Predictions of a model fitted to DFT (not simulated directly).

non-crystalline W-Zn-Ga-O (cation ratio W:Zn:Ga = 70:21:9)
functional: ML-r2SCAN+rVV10
remark: a learned potential made the glass
density: 5.50 g cm⁻³

amorphous Ga47Sb17Se36
functional: ML-r2SCAN+rVV10
remark: a learned potential made the glass
Young's modulus E: 50.1 GPa

bilayer Nb2PtTe6
functional: ML-r2SCAN+rVV10
remark: this method failed a lab check
work of separation: 0.357 J m⁻²

H2PdP2O7 (C2/c, monoclinic)
functional: ML-r2SCAN
high-frequency dielectric constant: 3.06

YRuPdSn (F-43m, cubic)
functional: ML-r2SCAN
plasma frequency: 4.47 eV

ScNi2/AlGaN2(10-10) Schottky contact
functional: ML-r2SCAN
interfacial energy: 0.48 J m⁻²

CaIr2 (Fd-3m, cubic)
functional: ML-r2SCAN
E_form: -0.51 eV per atom

LaVO4 (I41/amd, tetragonal), (001) surface plane
functional: ML-r2SCAN+rVV10
surface energy per unit area: 0.79 J m⁻²